Machine-learning estimates, not calculations

We ran surrogate r2SCAN+rVV10 on Fm-3m Na2Se(110) on Pbam Ca2SnO4(101) and found that its work of separation is 0.85 J/m².
When TaGe2(10-10) [P6222] grown on V3B2(110) [P4/mbm] is calculated with surrogate r2SCAN+rVV10, the work of separation is 4.28 J/m².
When Cu(110) [Fm-3m] grown on HoN(100) [Fm-3m] is calculated with surrogate r2SCAN+rVV10 (remark: this method failed a lab check: work of separation), the work of separation is 1.77 J/m².
We ran surrogate r2SCAN+rVV10 on CuTe(001) [Pmmn] grown on YCuS2(100) [Pnma] (remark: this method failed a lab check: work of separation) and found that its work of separation is 0.34 J/m².
When V3Ge(110) [Pm-3n] grown on InOF(011) [Fddd] is calculated with surrogate r2SCAN+rVV10 (remark: this method failed a lab check: work of separation), the work of separation is 2.96 J/m².
We ran surrogate r2SCAN+rVV10 on TiO(20-1) [C2/m] grown on Ag2F(10-10) [P-3m1] and found that its work of separation is 2.52 J/m².
We ran surrogate r2SCAN+rVV10 on Hf3Te2(001) [I4/mmm] grown on Hf3Ge(100) [P42/n] and found that its work of separation is 1.59 J/m².
When RuAl(110) on Ta2Si(101) (CuAl2 structure) is calculated with surrogate r2SCAN+rVV10 (remark: this method has passed no lab check, and failed one on pairs that react), the work of separation is 4.49 J/m².
When Pbcn CaNb2O6(010) on C2/c LuNbO4(010) is calculated with surrogate r2SCAN+rVV10, the work of separation is 1.87 J/m².
When FeCo(110) [Pm-3m] grown on LaCuOSe(100) [P4/nmm] is calculated with surrogate r2SCAN+rVV10 (remark: this method failed a lab check: work of separation), the work of separation is 1.84 J/m².
When NbAs(001) [I41md] grown on LaPt2(100) [Fd-3m] is calculated with surrogate r2SCAN+rVV10, the work of separation is 3.28 J/m².
We ran surrogate r2SCAN+rVV10 on R-3m B13C2(01-12) on P63/mmc PtSn(10-10) and found that its work of separation is 2.62 J/m².
When P213 PdGa(100) on Pm-3n V3Si(110) is calculated with surrogate r2SCAN+rVV10, the work of separation is 3.91 J/m².
We ran surrogate r2SCAN+rVV10 on Cu3Au(111)/HfGeO4(112) (remark: this method failed a lab check: a work of adhesion's change between two substrates) and found that its work of separation is 1.54 J/m².
When Cu(111)/NaTaO3(001) is calculated with surrogate r2SCAN+rVV10 (remark: this method failed a lab check: a work of adhesion's change between two substrates), the work of separation is 0.8 J/m².
When ThNi2(10-11) [P6/mmm] grown on MgO2H2(0001) [P-3m1] is calculated with surrogate r2SCAN+rVV10 (remark: this method failed a lab check: work of separation), the work of separation is 0.93 J/m².
When LaZn(110) [Pm-3m] grown on Nb3S4(10-10) [P63/m] is calculated with surrogate r2SCAN+rVV10, the work of separation is 1.83 J/m².
We ran surrogate r2SCAN+rVV10 on Ti5Si3(10-10) [P63/mcm] grown on NiAs(10-10) [P63/mmc] and found that its work of separation is 3.57 J/m².
When Cmcm YGe3(010) on P-3m1 SnSe2(0001) is calculated with surrogate r2SCAN+rVV10 (remark: this method failed a lab check: work of separation), the work of separation is 2.19 J/m².
When Nb3Sn(110) [Pm-3n] grown on TiB2(0001) [P6/mmm] is calculated with surrogate r2SCAN+rVV10, the work of separation is 6.45 J/m².
When Cmcm ZrTe5(021) on Pm-3m Ca3SnO(110) is calculated with surrogate r2SCAN+rVV10 (remark: this method failed a lab check: work of separation), the work of separation is 1.17 J/m².
We ran surrogate r2SCAN+rVV10 on LaCuO3(10-14) [R-3c] grown on Gd2Sn2O7(110) [Fd-3m] (remark: this method failed a lab check: work of separation) and found that its work of separation is 1.06 J/m².
We ran surrogate r2SCAN+rVV10 on Fe(110)/zinc blende-type SiC(110) (remark: this method failed its lab check) and found that its work of separation is 3.86 J/m².
We ran surrogate r2SCAN+rVV10 on CuAu(101)/ScN(001) (remark: this method failed its lab check) and found that its work of separation is 1.28 J/m².